| Compound | Symmetry | Theory | Splitting between the top valence band and the next same-spin band [eV] |
|---|---|---|---|
| PtZnCuO4 | Imma | ML-r2SCAN meta-GGA | 0.06 |
| CrCsTe2 | Cm | ML-r2SCAN+rVV10 | 0.10 |
| NaNd2RuO6 | P21/c | ML-r2SCAN meta-GGA | 0.01 |
| VPaBa2O6 | Fm-3m | ML-r2SCAN meta-GGA | 0.02 |
| MnMgGe2O6 | P-3m1 | ML-r2SCAN+U | 0.01 |
| In2DyMn2AsO7 | Ima2 | ML-r2SCAN+U | 0.02 |
| Lu6UZnO16 | P42/nnm | ML-r2SCAN meta-GGA | 0.01 |
| MoSnTaO6 | P42nm | ML-r2SCAN+U | 0.00 |